## Mn1 V3 Y3 in C2/m
ML-r2SCAN results
Drude plasma energy (maximum over directions): 1.96 eV